- single-layer BiOI supported on In (001): ML-r²SCAN+rVV10 energy per unit area to separate the interface into unrelaxed slabs 0.30 J m-2
- monolayer ZrNCl on ZrTe2: ML-r²SCAN+rVV10 energy per unit area to separate the interface into unrelaxed slabs 0.21 J m-2
- single-layer phosphorene supported on In (101): ML-r²SCAN+rVV10 energy per unit area to separate the interface into unrelaxed slabs 0.51 J m-2
- single-layer Bi$_{2}$Se$_{3}$ supported on Cu$_{3}$Au (111): ML-r²SCAN+rVV10 energy per unit area to separate the interface into unrelaxed slabs 0.93 J m-2
- monolayer WSi2N4 on Ru(11-20): ML-r²SCAN+rVV10 energy per unit area to separate the interface into unrelaxed slabs 0.87 J m-2
- single-layer Sb$_{2}$Te$_{3}$ supported on Td-MoTe$_{2}$: ML-r²SCAN+rVV10 energy per unit area to separate the interface into unrelaxed slabs 0.27 J m-2
- single-layer antimonene supported on AuIn$_{2}$ (111): ML-r²SCAN+rVV10 energy per unit area to separate the interface into unrelaxed slabs 0.55 J m-2
- single-layer HfS$_{2}$ supported on Cd (0001): ML-r²SCAN+rVV10 energy per unit area to separate the interface into unrelaxed slabs 0.52 J m-2
- monolayer WSSe (S side down) on Ta(111): ML-r²SCAN+rVV10 energy per unit area to separate the interface into unrelaxed slabs 2.24 J m-2
- monolayer α-In2Se3 (octahedral In down) on NbC(100): ML-r²SCAN+rVV10 energy per unit area to separate the interface into unrelaxed slabs 0.87 J m-2
- single-layer MoTe$_{2}$ supported on ZrN (100): ML-r²SCAN+rVV10 energy per unit area to separate the interface into unrelaxed slabs 1.23 J m-2
- single-layer WS$_{2}$ supported on NbS$_{2}$: ML-r²SCAN+rVV10 energy per unit area to separate the interface into unrelaxed slabs 0.32 J m-2
- single-layer MoSSe (Se side down) supported on Ni (110): ML-r²SCAN+rVV10 energy per unit area to separate the interface into unrelaxed slabs 1.41 J m-2
- single-layer WSSe (S side down) supported on graphite: ML-r²SCAN+rVV10 energy per unit area to separate the interface into unrelaxed slabs 0.33 J m-2
- single-layer HfS$_{2}$ supported on VN (100): ML-r²SCAN+rVV10 energy per unit area to separate the interface into unrelaxed slabs 0.75 J m-2
- monolayer GeS on MoSi2(110): ML-r²SCAN+rVV10 energy per unit area to separate the interface into unrelaxed slabs 1.44 J m-2